# Approximate values from a learned model

ML-r2SCAN run on MnSbS2 (C2/c) finished: mean interband ε2 from 800 to 2500 nm = 21
ML-r2SCAN run on monoclinic Y2Nb3Ge4 (P2_1/c) finished: mean interband ε2 from 800 to 2500 nm = 29
ML-r2SCAN run on orthorhombic Cu5Sn5Sb2P3 (Pnma) finished: mean interband ε2 from 800 to 2500 nm = 37
ML-r2SCAN run on V2RhGa (F-43m) finished: mean interband ε2 from 800 to 2500 nm = 18